Surrogate-model predictions

According to surrogate HSE06, the Ga_Al-Te_O pair in theta-Al2O3 has a binding energy evaluated at mid-gap of 0.3 eV.
According to ML-HSE06, a complex of the Zn_C substitutional defect and the Ga-on-Si substitution at nearest-neighbour separation in 4H-SiC [P63mc] has an energy lowering upon pairing, Ga_Si(-1) + Zn_C(0) → Ga_Si–Zn_C(-1) of 0.45 eV.
According to ML-HSE06, interstitial Li next to interstitial O in polar orthorhombic HfO2 has a binding energy of the pair in charge state +2 of -0.02 eV.